formula	space group	method	largest spin magnetic moment in an atom-centered sphere [μB]
trigonal intermetallic Mn5Rh6Sn	P-3	ML-r2SCAN meta-GGA	3.93
triclinic CoH10As4O16	P-1	ML-r²SCAN+U+rVV10	2.61
triclinic C4H12Co2N2O8P2	P-1	ML-r²SCAN+U+rVV10	2.61
tetragonal Y2NiO4 (yttrium nickel oxide)	P42/ncm	ML-r²SCAN+U	1.60
orthorhombic intermetallic LaNi2Ga3	Cmcm	ML-r2SCAN meta-GGA	0.34
tetragonal Mn3Al2O8 (manganese aluminum oxide)	P-421m	ML-r²SCAN+U	3.42
triclinic Ca2LaMoO6 (calcium lanthanum molybdenum oxide)	P-1	ML-r²SCAN+U	0.50
Y2FeInO6	P21/c	ML-r²SCAN+U	4.00
orthorhombic Y10Cu3Ni2O20 (yttrium copper nickel oxide)	C222	ML-r2SCAN meta-GGA	1.50
orthorhombic CrGaFeCu2Ni	Imm2	ML-r2SCAN meta-GGA	2.96
trigonal BaMg2MnH8 (barium magnesium manganese hydride)	P-3m1	ML-r2SCAN meta-GGA	0.69
trigonal Ca3Mn2Ag2As4 (calcium manganese silver arsenide)	P-3m1	ML-r2SCAN meta-GGA	4.08
C10H16Eu2Mo4N2O22	C2	ML-r²SCAN+U+rVV10	5.95
orthorhombic intermetallic SrCo2In5	Immm	ML-r2SCAN meta-GGA	1.50
monoclinic Ir2TaTe6 (iridium tantalum telluride)	C2/m	ML-r²SCAN+rVV10	0.29
tetragonal Ta10VSb5 (tantalum vanadium antimonide)	I4/mmm	ML-r2SCAN meta-GGA	0.97
orthorhombic intermetallic Cr2Co3Fe	Cmmm	ML-r2SCAN meta-GGA	2.93
Ca2NiMoO6	P21/c	ML-r²SCAN+U	1.69
BaFeO2	Pmmn	ML-r²SCAN+U	3.33
monoclinic NaFe(SeO3)(SeO4)	P2	ML-r²SCAN+U	4.00
tetragonal intermetallic VCo6In	P4/mmm	ML-r2SCAN meta-GGA	1.94
cubic Mn4SiP12	Im-3	ML-r2SCAN meta-GGA	1.92
orthorhombic intermetallic Sr6Al3Ni3Sn4	Immm	ML-r2SCAN meta-GGA	0.29
orthorhombic Gd3UO4Cl4	Pmm2	ML-r²SCAN+U	6.96
orthorhombic Fe3Sb2Te16	Cmcm	ML-r²SCAN+rVV10	2.61
Lu4TiMn2FeSi4C2	Cmm2	ML-r2SCAN meta-GGA	2.19
Al2NiSnO6	C2/m	ML-r²SCAN+U	1.72
ZnInCrTe4	Imma	ML-r2SCAN meta-GGA	3.21
triclinic Ca3Co2Mo2O12 (calcium cobalt molybdenum oxide)	P1	ML-r²SCAN+U	3.01
trigonal Fe2O(AsO4)	P31m	ML-r2SCAN meta-GGA	3.88
Ca2HfFe5P4Rh2	I-4m2	ML-r2SCAN meta-GGA	2.51
tetragonal intermetallic LaYMn2Ga6	I4/mmm	ML-r2SCAN meta-GGA	3.52